Machine-learning estimates for real and hypothetical materials (not first-principles results)

With ML-r²SCAN, we obtain for a-La0.38Hf0.33Al0.29O0.54N0.75 (remark: a learned potential made the glass) a DC dielectric constant of 22.